Machine-learning estimates for real and hypothetical materials

Calculations on GeMnNi3O22V6 in #1 with ML-r2SCAN+U yield a formation energy per atom of -2.03 eV atom⁻¹.
Calculations on a (101) slab of Hf2ZrIrN (hafnium zirconium iridium nitride) in #63 with ML-r2SCAN yield a surface formation energy of 2.05 J/m2.
With ML-r2SCAN, we obtain for the (001) surface of Sr7Au5 in C2/m a surface formation energy of 0.45 J/m2.
With ML-r2SCAN, we obtain for AlO4P(110) in #62 a VBM depth below vacuum of 8.07 eV.
With ML-r2SCAN, we obtain for a neutral vacancy on the oxygen sublattice in LiBa2ZrO6 (lithium barium zirconium oxide) in #225 (in the oxygen-rich limit) a ΔE_f of -0.58 eV.
Calculations on HfHg3Li3O6Ru in #221 with ML-r2SCAN yield a compression modulus of 111 GPa.
Calculations on LiZn(100) [Fd-3m] grown on BaTe3(100) [P-42_1m], coincidence cell 2 with ML-r2SCAN+rVV10 (remark: this method failed a lab check) yield an ideal work of separation of 1.49 J/m2.
Calculations on Zn4Te2SeS in I-4 with ML-r2SCAN+rVV10 yield a compression modulus of 62 GPa.
Calculations on the (01-1) surface of Sb8Se9O3 in P-1 (from the bulk band edges) with ML-r2SCAN+rVV10 yield a VBM depth below vacuum of 5.48 eV.
With ML-r2SCAN, we obtain for a neutral vacancy on the oxygen sublattice in Ag3GaNaNb3O12 in #148 (in the oxygen-rich limit) a ΔE_f of 0.61 eV.
Calculations on the (130) surface of Ba3CaMn2O8 in Cmcm with ML-RPBE yield a DFT-RPBE adsorption energy E_ads of C of 3.43 eV.
Calculations on Ga28Ge10S56Se6 glass with ML-r2SCAN+rVV10 (remark: a learned potential made the glass) yield a Young's modulus (Y) of 32.9 GPa.
Calculations on a neutral Ni vacancy in NiGaS2 in P-4m2 (Ni-rich) with ML-r2SCAN yield a ΔE_f of 0.38 eV.
With ML-r2SCAN with HSE06 band edges, we obtain for Lu3Si5 on F-terminated diamond(110) (remark: this method failed a lab check) an n-SBH of 0.90 eV.
Calculations on InNbO4(010) [P2/c] grown on BeS(110) [F-43m] with ML-r2SCAN+rVV10 with HSE06 band edges yield a valence band offset E_v(film) − E_v(substrate) of -2.11 eV.
Calculations on ClF3Tc in #14 with ML-r2SCAN+rVV10 yield an average electron effective mass of 20.9 m0.
Calculations on H5Hf3N92 glass (ρ = 2.998 g/cm³) with ML-r2SCAN+rVV10 (remark: a learned potential made the glass) yield a Young's modulus (Y) of 357 GPa.
With ML-HSE06, we obtain for PdSnSe4 in P2/m a predicted E_gap of 0.07 eV.
With ML-r2SCAN+rVV10, we obtain for Al2FrSbTe2 in #115 a r2SCAN-BTE orientationally averaged lattice thermal conductivity at room temperature in the isotopically pure limit of 2.74 W/(m·K).
With ML-HSE06 with spin–orbit coupling, we obtain for the Ga0.625In0.375As/Ga0.5625Al0.4375As interface, pseudomorphic on AlP0.5Sb0.5(001) (remark: this method failed a lab check) a valence band offset E_v(first layer) − E_v(second layer) of 0.16 eV.
Calculations on CaZrV2O7 in P21 with ML-r2SCAN+U yield a compression modulus of 163 GPa.
With ML-r2SCAN, we obtain for YFeSi3 (yttrium iron silicide) in #107 a ħω_p of 3.57 eV.
Calculations on bilayer ZrTeS with ML-r2SCAN+rVV10 (remark: this method failed a lab check) yield a W_sep of 0.283 J/m2.
With ML-r2SCAN+rVV10, we obtain for NiSb(10-11) [P6_3/mmc] grown on MoTe2(0001) [P6_3/mmc] (remark: this method failed a lab check) an ideal work of separation of 0.88 J/m2.